Machine-learning estimates, not calculations

Compound; Space group; System; Functional; Remark; Result
θ-Al₂O₃; C2/m, no. 12; barium–nitrogen defect pair (Ba_Al–N_O); estimated HSE06; shallow levels aren't counted; (2+/+) CTL above the VBM 1.67 eV
cubic Sc₂O₃; -; chlorine–hydrogen defect pair (Clᵢ–Hᵢ); ML-HSE06; shallow levels aren't counted; (3+/2+) CTL above the VBM 0.12 eV